{"formula": "Rb4LiTa3Ga3F23", "sg": "Pnma", "xc": "ML-r2SCAN", "shear modulus [GPa]": 9.6}
{"formula": "V3P2RuRh2", "sg": "P-42m", "xc": "ML-r2SCAN", "shear modulus [GPa]": 101}
{"formula": "Sc6ZnGa4O18", "sg": "P1", "xc": "ML-r²SCAN+U", "shear modulus [GPa]": 68}
{"formula": "SrLaCo2N2", "sg": "P42/nnm", "xc": "ML-r2SCAN", "shear modulus [GPa]": 54}
{"formula": "Mn3CoSi4", "sg": "R3", "xc": "ML-r2SCAN", "shear modulus [GPa]": 117}
{"formula": "Nb4SbO8(PO4)3", "sg": "P-4", "xc": "ML-r2SCAN", "shear modulus [GPa]": 60}
{"formula": "Cu15Ag4Ge", "sg": "P4/mmm", "xc": "ML-r2SCAN", "shear modulus [GPa]": 42.6}
{"formula": "NdMgGe2", "sg": "Cmcm", "xc": "ML-r2SCAN", "shear modulus [GPa]": 37.7}
{"formula": "ReTc4P24W", "sg": "C2/c", "xc": "ML-r2SCAN", "shear modulus [GPa]": 120}
{"formula": "Cs4Tl2Te7", "sg": "C2/c", "xc": "ML-r²SCAN+rVV10", "shear modulus [GPa]": 6.0}
{"formula": "Ta7InAs2", "sg": "I-4m2", "xc": "ML-r2SCAN", "shear modulus [GPa]": 64}
{"formula": "CaInGaO4", "sg": "P4122", "xc": "ML-r²SCAN+rVV10", "shear modulus [GPa]": 57}
{"formula": "C13H14N2O3S", "sg": "P-1", "xc": "ML-r²SCAN+rVV10", "shear modulus [GPa]": 5.6}
{"formula": "Tl2CeAcS4", "sg": "P2/m", "xc": "ML-r²SCAN+rVV10", "shear modulus [GPa]": 21.2}
{"formula": "CdGe(PO4)2", "sg": "C2/m", "xc": "ML-r2SCAN", "shear modulus [GPa]": 59}
{"formula": "CaThBr6", "sg": "P-31c", "xc": "ML-r2SCAN", "shear modulus [GPa]": 5.1}
{"formula": "Cd(SH)I", "sg": "Pc", "xc": "ML-r²SCAN+rVV10", "shear modulus [GPa]": 7.8}
{"formula": "Ti2YNbGe2", "sg": "Immm", "xc": "ML-r2SCAN", "shear modulus [GPa]": 63}
{"formula": "CaZrMo(PO4)3", "sg": "R3c", "xc": "ML-r²SCAN+U", "shear modulus [GPa]": 43.9}
{"formula": "PdZn3", "sg": "R3m", "xc": "ML-PBEsol", "shear modulus [GPa]": 45.1}
{"formula": "Cu3YGa4", "sg": "I4/m", "xc": "ML-r2SCAN", "shear modulus [GPa]": 42.9}
{"formula": "BaCaMg3Ni3O14", "sg": "R-3", "xc": "ML-r²SCAN+U", "shear modulus [GPa]": 65}
{"formula": "ThV4Sb12", "sg": "Imma", "xc": "ML-r2SCAN", "shear modulus [GPa]": 52}
{"formula": "TbNi2Al3", "sg": "P6/mmm", "xc": "ML-r2SCAN", "shear modulus [GPa]": 80}
{"formula": "CsCrF4", "sg": "P-62m", "xc": "ML-r²SCAN+U", "shear modulus [GPa]": 22.3}
{"formula": "SrHgPb", "sg": "C2/m", "xc": "ML-r²SCAN+rVV10", "shear modulus [GPa]": 17.5}
{"formula": "NaInTa8SiS8", "sg": "P4", "xc": "ML-r²SCAN+rVV10", "shear modulus [GPa]": 38.7}
{"formula": "Ni10W2Au3", "sg": "P-62m", "xc": "ML-PBEsol", "shear modulus [GPa]": 75}
{"formula": "Sn4Ge2Pd4Pt3", "sg": "P21", "xc": "ML-r2SCAN", "shear modulus [GPa]": 42.8}
{"formula": "Ba2NaO2F", "sg": "R-3m", "xc": "ML-r2SCAN", "shear modulus [GPa]": 24.9}
{"formula": "RhSi15", "sg": "P1", "xc": "ML-r2SCAN", "shear modulus [GPa]": 60}
{"formula": "EuZnPO", "sg": "P4/nmm", "xc": "ML-r²SCAN+rVV10", "shear modulus [GPa]": 43.6}